Machine-learning estimates, not calculations

ML-HSE06 predicts that a complex of Mo substituting for La and Ti on the La site in hexagonal La2O3 in P-3m1 has a binding energy (positive if they attract) (Mo_La(-1) + Ti_La(-1) → Mo_La–Ti_La(-2)) of 0.44 eV.